Predictions of a model fitted to DFT for real and hypothetical materials (not calculations)

Compound  Symmetry  System  Method  Remark  Acceptor level (0/−1) above Ev [eV]
Mg4P6N12S  I-43m  C on N's site  ML-HSE06  further charges may be stable  2.62
HfSe4Zr  P-1, #2  Ta dopant on a Hf site  ML-r2SCAN with HSE06 band edges  further charges may be stable  1.19
MgP2Si  I-42d, #122  N dopant on a P site  ML-HSE06  further charges may be stable  2.26
C16H8N2  P-1, #2  Si dopant on a C site  ML-r2SCAN with HSE06 band edges  further charges may be stable  2.27
B2BaO7Sb2  R32, #155  Fe dopant on a Ba site  ML-DD-RSH-CAM  further charges may be stable  3.86
AsPdS  P21/c, #14  As vacancy  ML-r2SCAN with HSE06 band edges  further charges may be stable  0.61
BiGaIr2S6  P21/m  N on S's site  ML-r2SCAN with HSE06 band edges  further charges may be stable  0.08
BeO  P42/mnm, #136  Li dopant on a Be site  ML-r2SCAN with HSE06 band edges  further charges may be stable  1.85
BaHo2O4  Cm, #8  Ba-on-Ho antisite defect  ML-r2SCAN with HSE06 band edges  further charges may be stable; 4f levels left out  1.05
Ba5ClO12V3  P63/m, #176  N dopant on an O site  ML-HSE06  further charges may be stable  2.49
GeLi2S2  I41/amd  N on S's site  ML-r2SCAN+rVV10 with HSE06 band edges  further charges may be stable  0.26
Ba2P5Se5  Pnma, #62  Si dopant on a P site  ML-r2SCAN+rVV10 with HSE06 band edges  further charges may be stable  0.67
CuGaO3SSr2  P4/nmm, #129  N dopant on an O site  ML-r2SCAN with HSE06 band edges  further charges may be stable  0.51
Ba6SnNb4O18  R-3m  Al on Sn's site  ML-r2SCAN with HSE06 band edges  further charges may be stable  0.88
TlIn3Te4  I422  Pb on Tl's site  ML-r2SCAN with HSE06 band edges  further charges may be stable  0.70
RbGaCr2O8  C2/m  Se on Cr's site  ML-r2SCAN with HSE06 band edges  further charges may be stable  3.74
BaF6Ge  R-3m, #166  K dopant on a Ba site  ML-r2SCAN with HSE06 band edges  further charges may be stable  1.96
Hf2MgO5  Cmcm, #63  Nb dopant on a Hf site  ML-HSE06  further charges may be stable  5.19
Er6I10Pt  P-1, #2  Pt vacancy  ML-r2SCAN+rVV10 with HSE06 band edges  further charges may be stable; 4f levels left out  1.36
BaCl2O8  Fddd, #70  Cl-on-Ba antisite defect  ML-DD-RSH-CAM  further charges may be stable  5.91
CdZn3Te4  P-43m  Nd on Zn's site  ML-HSE06  further charges may be stable; 4f levels left out  2.08
NaLi3SiO4  I41/a  N on O's site  ML-r2SCAN with HSE06 band edges  further charges may be stable  3.20
AlCuSe2  Pna21, #33  Cu vacancy  ML-r2SCAN with HSE06 band edges  further charges may be stable  0.11
OZn  P63mc, #186  Li dopant on a Zn site  ML-r2SCAN with HSE06 band edges  further charges may be stable  0.31
BaSm2PtO5  P4/mbm  Pm on Sm's site  ML-DD-RSH-CAM  further charges may be stable; 4f levels left out  3.96
LuNbO4  I41/a, #88  Nb-on-Lu antisite defect  ML-r2SCAN with HSE06 band edges  further charges may be stable  4.81
BiSb2S5  Ama2  S vacancy  ML-HSE06  further charges may be stable  1.25
BrCuHgSe  Pmma, #51  H interstitial defect  ML-r2SCAN+rVV10 with HSE06 band edges  further charges may be stable  1.07
α-AlCl4Cu  -  H interstitial defect  ML-r2SCAN with HSE06 band edges  further charges may be stable  2.16
AlGaSe5Sr2  Cmc21, #36  Li dopant on a Sr site  ML-HSE06  further charges may be stable  0.37
Mg2GeO4  Pnma  Li on Mg's site  ML-DD-RSH-CAM  further charges may be stable  2.68
In2Si2O7  C2/c  In on Si's site  ML-HSE06  further charges may be stable  1.34